PdAg$_4$ in #12 by ML-r2SCAN => elastic constant (C44) 42 GPa
Sb$_2$SeSI$_2$ in #6 by ML-r²SCAN+rVV10 => estimated least direct gap with spin-orbit coupling 1.4 eV